Surrogate-model predictions for known or invented materials (not simulated directly)

Fe6Co5Ga in Immm by ML-r2SCAN => cell volume per atom 11.5 A^3/atom
Co15Zn2Al in C2/m by ML-r2SCAN => DOS at EF 0.68 per eV per atom
MgS0.9375Se0.0625/Ge on Hg0.3125Mg0.6875S(110) by ML-HSE06+SOC => predicted band gap Eg of Ge 0.523 eV
UMnC2 in C2/c by ML-r2SCAN => largest spin magnetic moment in an atom-centered sphere 2.68 Bohr magnetons
NaU(PO4)2 in R-3 by ML-r2SCAN+U shifted to the HSE06 gap => direct absorption onset at α = 1 μm⁻¹ 4.07 eV
CuMgF4 in C2/m by ML-HSE06 => Δn 0.050
CrSi3Se6 in P-1, at 300 K by ML-r2SCAN => median τph (heat carriers) 12.5 ps
Sc14CuTeO4 in Cmcm by ML-r2SCAN => reflectance at 650 nm 50.5 %
Li2Sm2Si2Ni14As in C2 by ML-r2SCAN => reflectance at 650 nm 62.5 %
Y4Ge3S12 in R3c by ML-r2SCAN => predicted band-gap deformation potential dE_g/d ln V -0.04 eV
Ba2Ca2BeNiAs4 in C2/c, at 300 K by ML-r2SCAN => κL at 100 nm grain size 1.48 W m⁻¹ K⁻¹
MoCdGeO4 in P4_122 by ML-r2SCAN => 44 component of the elastic stiffness tensor in Voigt notation 46.8 GPa
Ba2CdUS6 in R3 by ML-r2SCAN+rVV10 => predicted SOC-corrected minimum direct gap 0.93 eV
CeHf5P4N4 in Cm by ML-r2SCAN => predicted Eg^dir 0.47 eV
Zn2Cr2FePd4 in R3 by ML-r2SCAN => imaginary dielectric function ε2(633 nm) 22.0
Cs8Ca7MgBi8 in P-6 by ML-r2SCAN+rVV10 => 44 component of the elastic stiffness tensor in Voigt notation 8.5 GPa
Sc4AgAl3 in I4/mmm by ML-r2SCAN => D_calc 3.89 g/cm³
HfY2N in P63/mmc by ML-PBEsol => DOS at EF 0.87 per eV per atom
Ni6GaSi in P-4m2 by ML-r2SCAN (remark: probably metallic, and in good metals electrons carry most of the heat) => theoretical minimum κL 1.50 W m⁻¹ K⁻¹
LiTi4Zn4In5Pd7 in P2 by ML-r2SCAN => reflectance at 633 nm 57.4 %
interface of Zn0.5Cd0.5Se with InP, pseudomorphic on InP(001) by ML-HSE06+SOC => predicted band gap Eg of Zn0.5Cd0.5Se 1.73 eV
Ti2Rh3Pt3 in P-31m by ML-r2SCAN => solar absorptivity of the opaque material 37.2 %
RbBaYB6O12 in C2/c by ML-r2SCAN => E_CB2 − E_CB1 0.55 eV
Na3Zr2SeN11 in P21/c by ML-r2SCAN => Debye-averaged speed of sound 2.87 km s⁻¹
BeAlB4 in Cmcm by ML-r2SCAN => bulk modulus 183 GPa
RbSbCo2O6 in Cc by ML-r2SCAN shifted to the HSE06 gap => Abbe no. 14.0
SrCa4Mg6Pd5 in C2/m by ML-r2SCAN => ε″ (interband, 0.75 eV) 55
SrNi2Ag in P4/mmm by ML-r2SCAN => average interband ε₂ between 800 and 2500 nm 24.5
Zr3Ni2Zn3 in P-62m by ML-r2SCAN => reflectance at 450 nm 53.9 %
Cr(110) on MgCO3(10−14) (calcite structure) by ML-r2SCAN+rVV10 => vertical distance across the interface 1.95 Å
La2O3/CaO-doped SiO2 glass (14.9 mol% La2O3 and 6.9 mol% CaO) by ML-r2SCAN with HSE06's shift (remark: a learned potential made the glass; this method failed a lab check) => refractive index n at λ = 633 nm 1.669
IrSn3 in Pnma, (010) surface by ML-r2SCAN => isotropic part of the surface stress tensor (positive for tension) 0.30 N/m